These calculated values have been blurred a little, so none is exact.

The valence band discontinuity ΔE_v (positive if higher in BaTiO3) obtained with approximate r²SCAN+rVV10 with HSE06 band edges for orthorhombic CaSnO3(010) covered by orthorhombic perovskite BaTiO3(100) is about 1.82 eV.
According to approximate r²SCAN+rVV10 with HSE06 band edges, the valence band discontinuity ΔE_v (positive if higher in LaScO3) for InGaSb2(100) [zincblende (110)] covered by LaScO3(100) equals about -3.17 eV.
The approximate r²SCAN+rVV10 with HSE06 band edges valence band discontinuity ΔE_v (positive if higher in CuGaTe2) for Li2CN2(101) covered by CuGaTe2(110) is 1.57 eV.
The entry for CuRhO2(10-14) covered by Ca3AsN(100) records the approximate r²SCAN+rVV10 with HSE06 band edges valence band discontinuity ΔE_v (positive if higher in Ca3AsN) as 0.59 eV.
The table lists the approximate r²SCAN+rVV10 with HSE06 band edges valence band discontinuity ΔE_v (positive if higher in SiSe2) for Ibam SiSe2(010) on P3121 Te(10-10) as -1.50 eV.
With approximate r²SCAN+rVV10 with HSE06 band edges, the valence band discontinuity ΔE_v (positive if higher in HfO2) for CdZnTe2(112) [zincblende (110)] covered by t-HfO2(100) is -3.6 eV.
Approximate r²SCAN+rVV10 with HSE06 band edges | rhombohedral BaTiO3(11-20) covered by ScAlN2(110) [wurtzite (10-10)] | valence band discontinuity ΔE_v (positive if higher in ScAlN2) | 3.04 eV
The valence band discontinuity ΔE_v (positive if higher in NaMgF3) obtained with approximate r²SCAN+rVV10 with HSE06 band edges for LuNiSb(110) covered by NaMgF3(001) is -7.47 eV.
For a system consisting of LaOF(001) covered by PrSF(001) (remark: 4f levels left out), the approximate r²SCAN+rVV10 with HSE06 band edges valence band discontinuity ΔE_v (positive if higher in PrSF) is about 0.99 eV.
The entry for BaNiF6(10-10) covered by Nb2O5(111) records the approximate r²SCAN+rVV10 with HSE06 band edges valence band discontinuity ΔE_v (positive if higher in Nb2O5) as 2.74 eV.
We report the approximate r²SCAN+rVV10 with HSE06 band edges valence band discontinuity ΔE_v (positive if higher in TlBiTe2) for BeTe(110) covered by TlBiTe2(10-14) as 0.7 eV.
